{"formula": "Li₂PtH₄", "sg": "#139", "case": "(102) surface, from the bulk band edges", "xc": "ML-r²SCAN", "ionization potential [eV]": 5.53}
{"formula": "Hf₃SnMoW₃O₂₀", "sg": "#119", "case": "(001) surface, from the bulk band edges", "xc": "ML-HSE06", "ionization potential [eV]": 9.68}
{"formula": "BaLaAgO₃", "sg": "#11", "case": "(10-1) surface, from the bulk band edges", "xc": "ML-r²SCAN", "ionization potential [eV]": 3.92}
{"formula": "TlNa2GaO3", "sg": "Pmmn", "case": "(010) surface, from the bulk band edges", "xc": "ML-r²SCAN", "ionization potential [eV]": 4.58}
{"formula": "MnVO₂", "sg": "#194", "case": "(21-30) surface, from the bulk band edges", "xc": "ML-r²SCAN", "ionization potential [eV]": 3.29}
{"formula": "Ba4CaMn2O9", "sg": "P321", "case": "(11-20) surface, from the bulk band edges", "xc": "ML-HSE06", "ionization potential [eV]": 4.42}
{"formula": "CaAg₂Se₂", "sg": "#62", "case": "(210) surface, from the bulk band edges", "xc": "ML-HSE06", "ionization potential [eV]": 5.30}
{"formula": "Sr₂ZnAs₂", "sg": "#72", "case": "(010) surface, from the bulk band edges", "xc": "ML-HSE06", "ionization potential [eV]": 3.33}
{"formula": "SnCuYTe₃", "sg": "#63", "case": "(130) surface, from the bulk band edges", "xc": "ML-r2SCAN+rVV10", "ionization potential [eV]": 4.48}
{"formula": "Mn(GeO₄)F", "sg": "#2", "case": "(10-1) surface, from the bulk band edges", "xc": "ML-HSE06", "ionization potential [eV]": 8.84}
{"formula": "Li₂ZnGeSe₂S₂", "sg": "#42", "case": "(001) surface, from the bulk band edges", "xc": "ML-r²SCAN", "ionization potential [eV]": 5.19}
{"formula": "La₃ScSe₆", "sg": "#58", "case": "(110) surface, from the bulk band edges", "xc": "ML-r2SCAN+rVV10", "ionization potential [eV]": 5.28}
{"formula": "Cs3Mn2Se4", "sg": "Cmcm", "case": "(001) surface, from the bulk band edges", "xc": "ML-HSE06", "ionization potential [eV]": 4.16}
{"formula": "ThGe₂O₆", "sg": "#15", "case": "(111) surface, from the bulk band edges", "xc": "ML-HSE06", "ionization potential [eV]": 8.45}
{"formula": "C₁₆H₁₁NOS₂", "sg": "#2", "case": "(001) surface, from the bulk band edges", "xc": "ML-r²SCAN", "ionization potential [eV]": 5.06}
{"formula": "Y₂ZnSnO₆", "sg": "#148", "case": "(11-20) surface, from the bulk band edges", "xc": "ML-r²SCAN", "ionization potential [eV]": 6.56}
{"formula": "Na2ErTmO4", "sg": "R-3m", "case": "(20-25) surface, from the bulk band edges", "xc": "ML-HSE06", "remark": "4f levels left out", "ionization potential [eV]": 5.46}
{"formula": "Mg₂HgCdS₄", "sg": "#121", "case": "(102) surface, from the bulk band edges", "xc": "ML-r²SCAN", "ionization potential [eV]": 6.43}
{"formula": "KNbO₃", "sg": "#14", "case": "(10-1) surface, from the bulk band edges", "xc": "ML-HSE06", "ionization potential [eV]": 6.61}
{"formula": "Fr₂Cs₂LiSb₄PS₁₁", "sg": "#70", "case": "(103) surface, from the bulk band edges", "xc": "ML-r2SCAN+rVV10", "ionization potential [eV]": 5.12}
{"formula": "LiAsTeO₆", "sg": "#146", "case": "(4-3-11) surface, from the bulk band edges", "xc": "ML-HSE06", "ionization potential [eV]": 9.64}
{"formula": "Sr₂YSbO₆", "sg": "#148", "case": "(11-20) surface, from the bulk band edges", "xc": "ML-HSE06", "ionization potential [eV]": 7.21}
{"formula": "BaHfN₂", "sg": "#166", "case": "(10-11) surface, from the bulk band edges", "xc": "ML-HSE06", "ionization potential [eV]": 2.24}
{"formula": "LuYO₂S", "sg": "#156", "case": "(0001) surface, from the bulk band edges", "xc": "ML-HSE06", "ionization potential [eV]": 6.03}
{"formula": "AlGa3C6N12", "sg": "R-3c", "case": "(01-12) surface, from the bulk band edges", "xc": "ML-HSE06", "ionization potential [eV]": 7.72}
{"formula": "NaAcS₂", "sg": "#166", "case": "(0001) surface, from the bulk band edges", "xc": "ML-r²SCAN", "ionization potential [eV]": 4.29}
{"formula": "Al4GeCO10", "sg": "Pmmm", "case": "(212) surface, from the bulk band edges", "xc": "ML-HSE06", "ionization potential [eV]": 9.08}
{"formula": "Ca(AlF₄)₂", "sg": "#12", "case": "(131) surface, from the bulk band edges", "xc": "ML-r²SCAN", "ionization potential [eV]": 9.92}
{"formula": "Ca₃AlP₃", "sg": "#64", "case": "(111) surface, from the bulk band edges", "xc": "ML-r2SCAN+rVV10", "ionization potential [eV]": 3.68}
{"formula": "SmMnMo2O7", "sg": "C2", "case": "(10-1) surface, from the bulk band edges", "xc": "ML-HSE06", "remark": "4f levels left out", "ionization potential [eV]": 5.51}
{"formula": "CaSi(AsO₄)₂", "sg": "#12", "case": "(11-2) surface, from the bulk band edges", "xc": "ML-HSE06", "ionization potential [eV]": 9.09}
{"formula": "Be₅NiTe₆", "sg": "#42", "case": "(011) surface, from the bulk band edges", "xc": "ML-HSE06", "ionization potential [eV]": 5.53}